Neural-network predictions for real and hypothetical materials.

Within ML-r2SCAN+rVV10 shifted to the HSE06 gap, CdSb3SeF13 in P-1 is found to have a direct absorption at 589 nm of 0.0 per μm.
K2CuAlP2 in P-4m2 was studied in ML-r2SCAN+rVV10 shifted to the HSE06 gap, where its direct absorption at 589 nm equals 0.7 per μm.
Within ML-r2SCAN shifted to the HSE06 gap, BaSnSi2O6 in Cmcm is found to have a direct absorption at 589 nm of 0.0 per μm.
TlAg11Te2S12 in P2_12_12 was studied in ML-r2SCAN shifted to the HSE06 gap + spin-orbit coupling, where its direct absorption at 589 nm equals 14.9 per μm.
Within ML-r2SCAN+U shifted to the HSE06 gap, V3(AsO4)4 in P21/c is found to have a direct absorption at 589 nm of 0.0 per μm.
Zr2NpTl2Te2Se4 in P1 was studied in ML-r2SCAN+rVV10 shifted to the HSE06 gap, where its direct absorption at 589 nm equals 17.2 per μm.
Ca6Te5S in C2/m was studied in ML-r2SCAN+rVV10 shifted to the HSE06 gap, where its direct absorption at 589 nm equals 0.0 per μm.
Rb2Cs2GeO4 in P-1 was studied in ML-r2SCAN shifted to the HSE06 gap, where its direct absorption at 589 nm equals 0.0 per μm.
Within ML-r2SCAN shifted to the HSE06 gap, SAuH3 in I4/mmm is found to have a direct absorption at 589 nm of 0.2 per μm.
Within ML-r2SCAN shifted to the HSE06 gap, K2Li2SiO4 in P-1 is found to have a direct absorption at 589 nm of 0.0 per μm.
BaPdCl4 in I4/mcm was studied in ML-r2SCAN shifted to the HSE06 gap, where its direct absorption at 589 nm equals 0.0 per μm.
Within ML-r2SCAN shifted to the HSE06 gap, Ag2ZrCl6 in P2_1/c is found to have a direct absorption at 589 nm of 0.0 per μm.
Rb2YUS4 in P2/m was studied in ML-r2SCAN+rVV10 shifted to the HSE06 gap, where its direct absorption at 589 nm equals 8.9 per μm.
YZnAsS in R-3m was studied in ML-r2SCAN shifted to the HSE06 gap, where its direct absorption at 589 nm equals 0.8 per μm.
Within ML-r2SCAN+rVV10 shifted to the HSE06 gap, Cs2TiS2Se in P-1 is found to have a direct absorption at 589 nm of 0.0 per μm.
Within ML-r2SCAN shifted to the HSE06 gap, La3SiO2N3 in Fmm2 is found to have a direct absorption at 589 nm of 0.0 per μm.
Within ML-r2SCAN shifted to the HSE06 gap, Cs2LiInF6 in Fm-3m is found to have a direct absorption at 589 nm of 0.0 per μm.
YPSe2S2 in P-1 was studied in ML-r2SCAN+rVV10 shifted to the HSE06 gap, where its direct absorption at 589 nm equals 0.0 per μm.
Within ML-r2SCAN shifted to the HSE06 gap, CaReO3 in C2/m is found to have a direct absorption at 589 nm of 0.1 per μm.
KCdF3 in Pm-3m was studied in ML-r2SCAN shifted to the HSE06 gap, where its direct absorption at 589 nm equals 0.0 per μm.
Within ML-r2SCAN+U shifted to the HSE06 gap, Cd2NiGd3O8 in C2/m is found to have a direct absorption at 589 nm of 0.2 per μm.
ZrSeTe in P21/m was studied in ML-r2SCAN+rVV10 shifted to the HSE06 gap, where its direct absorption at 589 nm equals 32.6 per μm.
Within ML-r2SCAN+rVV10 shifted to the HSE06 gap, PbY2Te4 in Cmcm is found to have a direct absorption at 589 nm of 4.1 per μm.
Ca6La3Np3Rh2S21 in R3 was studied in ML-r2SCAN+rVV10 shifted to the HSE06 gap, where its direct absorption at 589 nm equals 10.9 per μm.